* amorphous Si79B13Al8 oxynitride with 30% N: ML-r²SCAN+rVV10 (remark: a learned potential made the glass) energy of formation -2.27 eV/atom
* melt-quenched amorphous Sr0.52Si0.48O0.92N0.37: ML-r²SCAN+rVV10 (remark: a learned potential made the glass) energy of formation -2.63 eV/atom
* amorphous Se67Al21Ga8Hf4 oxide: ML-r²SCAN+rVV10 (remark: a learned potential made the glass) energy of formation -1.63 eV/atom
* a-Y0.8Si0.2 (ρ = 2.896 g/cm³): ML-r²SCAN+rVV10 (remark: a learned potential made the glass) energy of formation -0.12 eV/atom
* amorphous B52Al30Si18 oxide: ML-r²SCAN+rVV10 (remark: a learned potential made the glass) energy of formation -2.78 eV/atom
* melt-quenched amorphous S47Sb42Ge11: ML-r²SCAN+rVV10 (remark: a learned potential made the glass) energy of formation -0.13 eV/atom
* melt-quenched amorphous ZrO2-MgO-Al2O3 (34.1 mol% MgO and 13.6 mol% Al2O3, balance ZrO2): ML-r²SCAN+rVV10 (remark: a learned potential made the glass) energy of formation -3.38 eV/atom
* amorphous Ge23Sn51Te26: ML-r²SCAN+rVV10 (remark: a learned potential made the glass) energy of formation 0.07 eV/atom
* melt-quenched amorphous Al2O3-SrO (48.1 mol% Al2O3, balance SrO): ML-r²SCAN+rVV10 (remark: a learned potential made the glass) energy of formation -3.26 eV/atom
* amorphous In57Ga23Ge11Al9 oxide: ML-r²SCAN+rVV10 (remark: a learned potential made the glass) energy of formation -1.95 eV/atom
* melt-quenched amorphous C0.8H0.11N0.05Si0.04 (ρ = 2.760 g/cm³): ML-r²SCAN+rVV10 (remark: a learned potential made the glass) energy of formation 0.44 eV/atom
* melt-quenched amorphous ZnO-GeO2-SiO2 (27 mol% GeO2 and 17 mol% SiO2, balance ZnO): ML-r²SCAN+rVV10 (remark: a learned potential made the glass) energy of formation -1.92 eV/atom